At the ML-r²SCAN+rVV10 level, Ge<sub>3</sub>Si<sub>7</sub>Se<sub>3</sub> (space group P2<sub>1</sub>) shows a shear modulus G of 29.3 GPa. According to ML-r²SCAN+rVV10 with HSE06 band edges, Fm-3m MgO(100) on R-3c Al2O3(11-23), fit 3 has a VBO (MgO relative to Al<sub>2</sub>O<sub>3</sub>) of 0.62 eV. At the ML-r²SCAN+rVV10, without spin-orbit coupling, averaged at 300 K, over all directions level, SrTi<sub>2</sub>O<sub>5</sub> (space group Pmmn) shows an avg. m<sub>h</sub>* of 3.14 m_0. At the ML-r²SCAN+rVV10 with HSE06 band edges level, an Au(001) coating on KMgF<sub>3</sub>(110) shows an electron injection barrier of 4.15 eV. According to an ML model of a dielectric-dependent hybrid+SOC, the Sr<sub>x</sub>Pb<sub>1−x</sub>ZrO<sub>3</sub> (x = 0.5)/AgTa<sub>x</sub>Nb<sub>1−x</sub>O<sub>3</sub> (x = 0.5) interface, coherently strained to (001)-oriented SrTiO<sub>3</sub> (remark: this method failed a lab check) has a VBO (Sr<sub>0.5</sub>Pb<sub>0.5</sub>ZrO<sub>3</sub> relative to AgTa<sub>0.5</sub>Nb<sub>0.5</sub>O<sub>3</sub>) of 0.36 eV. At the ML-r²SCAN level, a (01-12)-oriented CrNiSb<sub>2</sub> surface (space group P-3m1) shows a work function of 4.62 eV. According to ML-r²SCAN, Ba₂CdWO₆ (space group P2₁/c) (temp. 300 K) has a k<sub>L</sub> (no isotope scattering) of 1.81 W/(m·K). According to ML-r²SCAN, a dilute Al solute in Mn (space group P4132) has a heat of solution ΔH<sub>sol</sub> from the pure element of -0.66 eV. At the ML-r²SCAN+D3 level, amorphous Ge7Se93 (remark: a learned potential made the glass) shows a predicted band gap excluding tail states of 1.68 eV. According to ML-r²SCAN, MgAcPO<sub>5</sub> (space group P3<sub>2</sub>21) has an ε<sub>s</sub> of 11.0. According to ML-r²SCAN, ordered Sr<sub>0.6</sub>Ca<sub>0.4</sub>O (space group P4/nmm) (remark: without LO-TO splitting) has a maximum zone-center phonon frequency (no LO-TO splitting) of 502 cm^-1. At the ML model of the study of adsorption in HSE06+D4 (starting from r²SCAN+rVV10's structures) level, a (100)-oriented NaGdTe<sub>2</sub> surface (space group Fd-3m) shows a ΔE<sub>ads</sub>(CO) at the HSE06-D4 level of -0.57 eV.